Machine-learning estimates, not calculations

{"formula": "In2O3", "sg": "Ia-3", "case": "mobile interstitial Mo in the +4 charge state, bixbyite", "xc": "ML-HSE06", "kinetic barrier to long-range diffusion [eV]": 1.5}
{"formula": "La2O3", "sg": "P-3m1", "case": "Ag interstitial, q = 0, hexagonal", "xc": "surrogate r2SCAN", "migration barrier [eV]": 0.82}
{"formula": "2H-MoS2", "sg": "P63/mmc", "case": "Sc on Mo's site next to Ti on Mo's site", "xc": "ML-predicted HSE06", "binding energy (positive if they attract) (between neutral defects) [eV]": 0.22}
{"formula": "monoclinic HfO2", "case": "Mg in place of one Hf atom paired with Ni at a Hf site", "xc": "estimated HSE06", "charge-neutral pair binding energy [eV]": 1}
{"formula": "β-Ga2O3", "case": "Mo occupying one Ga site and Li at a site normally held by Ga on neighbouring sites", "xc": "ML-estimated HSE06", "complex binding energy for total charge -1 [eV]": 1.05}
{"formula": "wurtzite GaN", "sg": "P63mc", "case": "Te on N's site next to interstitial vanadium (V, which isn't a vacancy)", "xc": "ML-HSE06", "remark": "shallow levels aren't counted", "transition level ε(1+/0) measured from the VBM [eV]": 3.14}
{"formula": "beta-Si3N4", "case": "Hf_Si-Nb_Si pair", "xc": "ML-HSE06", "binding energy (attraction positive) for Hf_Si(0) + Nb_Si(0) → Hf_Si–Nb_Si(0) [eV]": 0.4}
{"formula": "TiN", "case": "Ga_N–V_N complex, rock-salt", "xc": "ML-r2SCAN", "hopping barrier for long-range diffusion [eV]": 4.34}
{"formula": "orthorhombic Si2N2O", "case": "nearest-neighbor pair of boron substituting for silicon and substitutional silver on the silicon sublattice", "xc": "ML-estimated HSE06", "remark": "shallow levels aren't counted", "transition level below conduction band (-1/-2) [eV]": 4.54}
{"formula": "4H-SiC", "case": "Pt_Si-Ti_Si complex", "xc": "ML-predicted HSE06", "remark": "shallow levels aren't counted", "position of the +1/0 level above the VBM [eV]": 0.32}
{"formula": "ZnO", "sg": "P63mc", "case": "interstitially diffusing Ar with charge 0, wurtzite", "xc": "surrogate HSE06", "migration enthalpy [eV]": 0.85}
{"formula": "monoclinic ZrO2", "case": "N at a site normally held by O immediately neighbouring the Zr vacancy", "xc": "ML-predicted HSE06", "remark": "shallow levels aren't counted", "thermodynamic +4/+3 level above the valence band [eV]": 0.42}
{"formula": "rutile SnO2", "case": "Zr at a Sn site beside Ga replacing an O atom", "xc": "ML-estimated HSE06", "remark": "shallow levels aren't counted", "+5/+3 thermodynamic level (from VBM) [eV]": 1.17}
{"formula": "α-Al2O3", "case": "complex of Mg replacing an Al atom and Nb on the Al site", "xc": "ML-HSE06", "remark": "shallow levels aren't counted", "position of the 0/-1 level above the VBM [eV]": 5.53}
{"formula": "YOF", "case": "diffusing W interstitials carrying total charge +4, rhombohedral", "xc": "surrogate r2SCAN", "migration enthalpy [eV]": 2.05}
{"formula": "crystalline InGaZnO4, with Ga and Zn ordered in rows", "case": "Sr_Zn substitutional defect adjacent to the P-on-Ga substitution", "xc": "ML-predicted HSE06", "remark": "shallow levels aren't counted", "ε(+2/0) referenced to the valence band edge [eV]": 2.89}
{"formula": "YF3", "case": "S(i)(+2), orthorhombic", "xc": "estimated HSE06", "rate-limiting migration barrier [eV]": 1.3}
{"formula": "silicon", "case": "one Fe atom in an interstitial position paired with the F interstitial at nearest-neighbour distance", "xc": "ML-predicted HSE06", "binding energy for F_i(-1) + Fe_i(+1) → F_i–Fe_i(0) [eV]": 1}
{"formula": "cubic diamond (C)", "case": "silicon at a carbon site beside substitutional lutetium on the carbon sublattice", "xc": "estimated HSE06", "binding energy for Lu_C(-1) + Si_C(0) → Lu_C–Si_C(-1) [eV]": -1.74}
{"formula": "hafnon, HfSiO4", "case": "Ga on Si's site next to Si on Hf's site", "xc": "estimated HSE06", "binding energy (attraction positive) for Ga_Si(0) + Si_Hf(+2) → Ga_Si–Si_Hf(+2) [eV]": 0.92}
{"formula": "bixbyite Y2O3", "case": "Ge on Y's site next to interstitial Co", "xc": "ML-estimated HSE06", "remark": "shallow levels aren't counted", "-1/-2 level, VBM-referenced [eV]": 4.78}
{"formula": "wurtzite AlN", "case": "complex of an iron atom occupying an aluminum site and sulfur at a nitrogen site", "xc": "ML-HSE06", "remark": "shallow levels aren't counted", "transition level for 0/-1 relative to the VBM [eV]": 5.57}
{"formula": "C-type Sc2O3", "case": "Be on Sc's site next to Hf on Sc's site", "xc": "ML-predicted HSE06", "binding energy evaluated at mid-gap [eV]": 0.46}
{"formula": "fluorite CaF2", "case": "complex of one P atom in place of a host F atom and one N atom in place of a host F atom at nearest-neighbour separation", "xc": "ML-predicted HSE06", "complex binding energy, N_F(+1) + P_F(+2) → N_F–P_F(+3) [eV]": 4.97}
{"formula": "rhombohedral LaAlO3", "case": "interstitial Cu atom and the Hf-on-La substitution side by side", "xc": "ML-predicted HSE06", "remark": "shallow levels aren't counted", "+4/+3 level relative to the VBM [eV]": 0.48}
{"formula": "CuAu-I ordered InGaAs2", "sg": "P-4m2", "case": "first-neighbour pair formed by K substituting for In and substitutional Lu on the In site, an ordered alloy", "xc": "ML-estimated HSE06", "pair binding energy at total charge 0 [eV]": 0.07}
{"formula": "Cu2O", "sg": "Pn-3m", "case": "Ta on Cu's site next to a vacancy of O", "xc": "ML-estimated HSE06", "energy gain upon Ta_Cu(+2) + v_O(0) → Ta_Cu–v_O(+2) [eV]": 0.1}
{"formula": "WS2", "case": "P_int(-1), bulk 2H", "xc": "ML-HSE06", "diffusion barrier [eV]": 1.01}
{"formula": "Hf0.5Zr0.5O2 in hafnia's polar orthorhombic form, with Hf and Zr in alternate (001) planes", "case": "substitutional Ta on the Hf sublattice beside P on the Hf site", "xc": "estimated HSE06", "complex binding energy for total charge -2 [eV]": 0.5}
{"formula": "zinc-blende InP", "case": "complex of substitutional Zr on the In sublattice and a Ni atom at an interstitial site", "xc": "ML-predicted HSE06", "remark": "shallow levels aren't counted", "transition level for +2/+1 relative to the VBM [eV]": 0.05}
{"formula": "zinc-blende GaP", "case": "interstitial Be atom with charge +2", "xc": "ML-r2SCAN", "migration barrier [eV]": 0.73}
{"formula": "TiO2", "sg": "P42/mnm", "case": "vacancy-mediated As diffusion, rutile, on O's site, paired with a vacancy of O, charge +1", "xc": "ML-HSE06", "migration enthalpy [eV]": 1.89}